ML-r2SCAN+rVV10 with HSE06 band edges predicts that Al3Sc(111) on K-ended KMgF3(001) (cubic perovskite structure) has an n-type Schottky barrier of 3.7 eV.